Estimates from a network trained on simulations for known or invented materials:

Y₉Al₃Si₂Ge₂₁ (space group P4/nbm, #125)
functional: ML-r²SCAN
E_form: -0.50 eV per atom

MgCd3Te4 (space group Pmn21)
functional: ML-r2SCAN+rVV10
B0: 41.1 GPa

Ga3TiO6 (space group Cm)
functional: ML-r2SCAN+U+rVV10
effective mass (holes): 8.0 m0

ZnAl₂O₄(001)/Tl(0001) interface
functional: ML-r2SCAN+rVV10 with HSE06 band edges
n-type SBH: 2.06 eV

Sc₇Al₂Zn₄Ni₈ (space group P1, #1)
functional: ML-r²SCAN
E_form: -0.48 eV per atom

GeSeS (space group C2/m)
functional: ML-r2SCAN+D4
static dielectric constant κ: 7.8

Sc₃FeC₄ deposited on GaN(0001̄)
functional: ML-r²SCAN
interface energy E_int: 0.15 J m-2

Li₂Ag₂Ge (space group R3̄m, #166)
functional: ML-r²SCAN
estimated Eg: 0.00 eV

RbTh₂P₃ (space group P3̄m1, #164), Y_Th
functional: ML-HSE
remark: further charges may be stable
(+1/0) thermodynamic transition level above the valence band edge: 0.18 eV

trigonal La₂O₃(0001) deposited on orthorhombic KO(010)
functional: ML-r2SCAN+rVV10 with HSE06 band edges
valence band lineup (La₂O₃ measured from KO): -1.13 eV

Mg₆SnBi₂ (space group Immm, #71), (001) slab
functional: ML-r2SCAN+rVV10
work function: 3.79 eV

TlHP₂O₆ (space group P1̄, #2)
functional: ML-r²SCAN
electron band mass: 0.93 m0

GaP/AlAs₀.₈₇₅P₀.₁₂₅ heterojunction, strained to GaAs (001)
functional: ML-HSE06 + SOC
remark: this method failed a lab check
conduction band lineup (AlAs₀.₈₇₅P₀.₁₂₅ measured from GaP): 0.01 eV

ordered Ba₀.₇₅Sr₀.₂₅RuSe₂.₂₅S₀.₇₅ (space group I4/mcm, #140), neutral Va_Sr, Sr-rich chemical potentials
functional: ML-r²SCAN
defect formation energy: 5.66 eV

AgV(CrO₄)₂ (space group R3̄, #148)
functional: ML-r2SCAN+U and HSE06
static dielectric constant κ: 14.0

Nb₅Sn₃O (space group P3̄m1, #164)
functional: ML-r²SCAN
estimated Eg: 0.00 eV